ML-r2SCAN with HSE06 band edges gives O at the P position (O_P) in zinc phosphide (ZnP2) in P43212 (remark: further charges may be stable) a donor level (+/0) above Ev of 1.10 eV.
ML-r2SCAN predicts that K in Au at 800 K has a grain-boundary segregation free energy ΔG_seg of -0.92 eV.
ML-HSE06 gives lanthanum zinc nitride (La3ZnN) in P-3m1 a predicted energy gap of 0.00 eV.
ML-r2SCAN gives the Sc-Hf-Ag compound Sc4HfAg in P4/mmm a ρ(300 K) of 67 uOhm cm.
ML-r2SCAN predicts that the (010) facet of manganese rhodium antimonide (MnRhSb6) in C2/m has a work function Φ of 4.61 eV.
ML-r2SCAN and r2SCAN+rVV10 gives cesium aluminum telluride (CsAlTe2) in C2/c an optical dielectric constant of 4.58.
ML-HSE06 with spin-orbit coupling where it matters, averaged at 300 K, over all directions gives NiSiP2 in I-42d (carriers: holes) an average effective mass of holes with the HSE06 hybrid functional of 0.51 m₀.
ML-r2SCAN+rVV10 with HSE06 band edges predicts that Ru(0001) in contact with YAlO3(001) has an n-type Schottky barrier of 3.54 eV.